ML-r2SCAN+rVV10 with HSE06 band edges predicts that K(111) (Im$\bar{3}$m)/Ge(111) (Fd$\bar{3}$m) (remark: this method failed a lab check) has an electron Schottky barrier of 0.7 eV.
ML-r2SCAN+rVV10 with HSE06 band edges predicts that Pd(100) (Fm$\bar{3}$m)/Sr$_4$P$_2$O(001) (I4/mmm), lattice match 2 (remark: this method failed a lab check) has an electron Schottky barrier of 0.5 eV.
ML-r2SCAN+rVV10 with HSE06 band edges gives cubic BaMoO₃(111) on top of orthorhombic Ag₂BaSnSe₄(010) (remark: this method failed a lab check) an electron Schottky barrier of 0.6 eV.
ML-r2SCAN+rVV10 with HSE06 band edges predicts that TbHg(100) (Pm$\bar{3}$m)/LiF(100) (Fm$\bar{3}$m) (remark: this method failed a lab check; 4f levels left out) has an electron Schottky barrier of 3.8 eV.